Machine-learning estimates.

With ML-r2SCAN meta-GGA, we obtain for Ca3PtGa3 in C2/m an estimated energy band gap of 0.00 eV.